Values estimated by a neural network for possibly hypothetical materials:

With ML-r2SCAN, we obtain for Cd5Se4S [R3m] a hole mass of 0.89 m0. Calculations on AgCu₂PO₄ [P-42c] with ML-r²SCAN+rVV10 yield a hole mass of 2.97 m0. Calculations on CuNi3O4 [C2/m] with ML-r²SCAN+U yield a hole mass of 1.73 m0. Calculations on Ti₃Mn₂P₂S₇O₈ [C2/m] with ML-r2SCAN yield a hole mass of 4.5 m0. With ML-r²SCAN+rVV10, we obtain for C10H7ClN4O7 [P-1] a hole mass of 9.6 m0. With ML-r²SCAN+rVV10, we obtain for C₄H₅SnN₄S₂ [P-1] a hole mass of 5.3 m0. With ML-r²SCAN+rVV10, we obtain for LaLiI₄ [C2/m] a hole mass of 1.27 m0. With ML-r²SCAN+rVV10, we obtain for Ag₄TiTe₄ [I-42m] a hole mass of 0.84 m0. Calculations on Li₅Ni₄MnO₁₀ [P-1] with ML-r²SCAN+U yield a hole mass of 2.98 m0. Calculations on Ti₆CrPO₁₄ [Pnma] with ML-r²SCAN+U yield a hole mass of 17.1 m0. Calculations on Cs₃Sb₂Br₃Cl₆ [P-3m1] with ML-r²SCAN+rVV10 yield a hole mass of 0.85 m0. Calculations on FrLiMoO₄ [F-43m] with ML-r²SCAN+U yield a hole mass of 4.7 m0. Calculations on C3H10Cl2N2O4 [P-1] with ML-r²SCAN+rVV10 yield a hole mass of 10.5 m0. Calculations on AlAsS4 [P-42c] with ML-r²SCAN+rVV10 yield a hole mass of 1.65 m0. Calculations on C₁₁H₁₀N₂O₄ [P-1] with ML-r²SCAN+rVV10 yield a hole mass of 8.0 m0. With ML-r²SCAN+rVV10, we obtain for C₂₀H₂₄Cl₄N₆Zn₂ [P-1] a hole mass of 7.5 m0. Calculations on YZnPS [P-6] with ML-r²SCAN+rVV10 yield a hole mass of 0.51 m0. Calculations on Na₆Th₂MgNp₄Sc₂S₁₆ [P-1] with ML-r2SCAN yield a hole mass of 2.87 m0. With ML-r²SCAN+U, we obtain for K2BaPu2O7 [P21] a hole mass of 8.5 m0. Calculations on zero-dimensional perovskite Cs₄SnBr₆ with ML-r²SCAN+rVV10 yield a hole mass of 6.4 m0. With ML-r2SCAN, we obtain for K2ScCrS4 [P2/m] a hole mass of 1.15 m0. With ML-r²SCAN+rVV10, we obtain for H₁₈C₁₂SN₄O₄ [P-1] a hole mass of 9.8 m0. Calculations on Bi(AsF6)F2 [P21/m] with ML-r²SCAN+rVV10 yield a hole mass of 4.4 m0. With ML-r2SCAN, we obtain for SrPdF₆ [P-1] a hole mass of 5.6 m0.